Compound, Symmetry, System, Method, Remark, Result
Al9Ga2Ag, "P4/mmm, #123", -, ML-r2SCAN meta-GGA, -, heat of formation 0.1 eV/atom
"amorphous SiAlYOxNy (Si:Al:Y = 50:47:3, O:N = 67:33)", -, -, an ML model of a learned potential, -, specific mass 2.9 g/cm3
SnBa4S5, "I4, #79", "(110) surface plane, from the bulk band edges", ML-HSE06 hybrid DFT, -, ionization potential (IP) 4.5 eV
Cu6ScPrAs2S9, "P-1, #2", -, ML-r2SCAN meta-GGA, without LO-TO splitting, highest-frequency Γ mode without LO–TO splitting 381 1/cm